Q: What does ML-r2SCAN+rVV10 with HSE06 band edges give for the TbHg(100)/BeSe(100) contact (remark: this method failed a lab check; 4f levels left out)?
A: The n-type SBH is 1.14 eV.

Task: estimate the ML-r2SCAN+rVV10 with HSE06 band edges result for the Ti(10-10)/K2PtS2(011) contact (remark: this method failed a lab check).
Answer: n-type SBH 0.38 eV

Q: What does ML-r2SCAN+rVV10 with HSE06 band edges give for the Pd(110)/InGaP2(100) [zincblende (110)] contact (remark: this method failed a lab check)?
A: The n-type SBH is 0.98 eV.

Q: What does ML-r2SCAN+rVV10 with HSE06 band edges give for the TiSb2(101)/RuSb2(101) contact (remark: this method failed a lab check)?
A: The n-type SBH is 0.28 eV.